Surrogate-model predictions

We ran surrogate r²SCAN on Sr migration by the interstitial mechanism in Al2O3 (R-3c) (corundum, charge +2) and found that its migration barrier is 2.99 eV.
When S migration by the interstitial mechanism in SnO2 (P42/mnm) (rutile, charge 0) is calculated with ML-r²SCAN, the migration barrier is 0.71 eV.
We ran ML-estimated HSE06 on interstitial manganese (Mn_{i}) diffusion in CdTe (cadmium telluride) (F-43m) (zinc-blende, charge state +2) and found that its migration barrier is 0.64 eV.
We ran surrogate r²SCAN on interstitial germanium (Ge_{i}) diffusion in In2O3 (indium oxide) (Ia-3) (bixbyite, charge state +4) and found that its migration barrier is 1.58 eV.
We ran ML-r²SCAN on interstitial fluorine (F_{i}) diffusion in Sc2O3 (scandium oxide) (Ia-3) (bixbyite, charge state +1) and found that its migration barrier is 2.31 eV.
We ran surrogate r²SCAN on interstitial zirconium (Zr_{i}) diffusion in BAs (boron arsenide) (F-43m) (zinc-blende, charge state +2) and found that its migration barrier is 2.52 eV.
When Zr migration by the interstitial mechanism in SiC (F-43m) (3C, charge +1) is calculated with ML-HSE06, the migration barrier is 1.89 eV.
We ran ML-r²SCAN on Ba migration by the vacancy mechanism in Pt (Fm-3m) (fcc, on Pt's site, paired with a vacancy of Pt) and found that its migration barrier is 2.16 eV.
When interstitial rhenium (Re_{i}) diffusion in CaF2 (calcium fluoride) (Fm-3m) (fluorite-type, charge state +1) is calculated with estimated r²SCAN, the migration barrier is 2.05 eV.
When interstitial cobalt (Co_{i}) diffusion in AlAs (aluminum arsenide) (F-43m) (zinc-blende, charge state +2) is calculated with ML-predicted r²SCAN, the migration barrier is 0.68 eV.
We ran estimated r²SCAN on interstitial silicon (Si_{i}) diffusion in ZnTe (zinc telluride) (F-43m) (zinc-blende, charge state 0) and found that its migration barrier is 0.52 eV.
When interstitial chromium (Cr_{i}) diffusion in TiO2 (titanium dioxide) (I41/amd) (anatase, charge state +4) is calculated with ML-r²SCAN, the migration barrier is 1.3 eV.